Machine-learning estimates, not calculations

Within surrogate HSE06, P substituting for O immediately neighbouring Al on the Zn sublattice in wurtzite ZnO is found to have a fixed-charge binding energy (q = +2) of -0.7 eV. S substituting for O beside a Ga atom occupying a Sn site in rutile SnO2 (P42/mnm) was studied in ML-predicted HSE06 (remark: shallow levels aren't counted), where its E(+5/+3) − E_VBM equals 0.96 eV. An extra Na atom between lattice sites paired with substitutional Al on the Ge site at nearest-neighbour distance in diamond-cubic Ge (Fd-3m) was studied in estimated HSE06, where its complex binding energy with E_F at mid-gap equals 0.38 eV. Within ML-predicted HSE06, the Zn-on-Ga substitution as a nearest neighbour of interstitial O in wurtzite GaN (remark: shallow levels aren't counted) is found to have a transition level for 0/-1 relative to the VBM of 1.26 eV. Within ML-predicted HSE06, the nearest-neighbour pair of Y occupying one La site and the C-on-O substitution in hexagonal La2O3 is found to have a binding energy (positive if they attract) (C_O(-2) + Y_La(0) → C_O–Y_La(-2)) of 0.14 eV. A complex of substitutional Mg on the B sublattice and a Co atom at an interstitial site in bulk hexagonal BN was studied in estimated HSE06 (remark: shallow levels aren't counted), where its ε(+2/+1) referenced to the valence band edge equals 0.38 eV. Within ML-estimated r2SCAN, Co_Si bound to a nearest-neighbour Si vacancy with charge -1 in SiC (P63mc) (4H) is found to have a migration barrier of 3.7 eV. Ba on the Si site next to a H_i interstitial in α-quartz SiO2 was studied in ML-HSE06 (remark: shallow levels aren't counted), where its CBM-referenced depth of ε(+2/+1) equals 7.51 eV. Within ML-predicted r2SCAN, Ag_C–V_C pair in charge state -1 in diamond is found to have a kinetic barrier to long-range diffusion of 9.53 eV. Within ML-estimated HSE06, Lu on the Hf site next to a F interstitial in HfO2 (Pca21) is found to have a binding energy (positive if they attract) (Fermi level at the host's own trapped hole's level) of 0.73 eV. The B-on-Si substitution and a single Ga atom replacing Si side by side in silicon was studied in ML-estimated HSE06, where its charge-conserving binding energy for B_Si(-1) + Ga_Si(-1) + h⁺ → B_Si–Ga_Si(-1) equals -0.02 eV. Within estimated HSE06, a complex of substitutional Lu on the In sublattice and W in place of one In atom in bixbyite In2O3 is found to have a binding energy (positive if they attract) (between neutral defects) of 0.1 eV.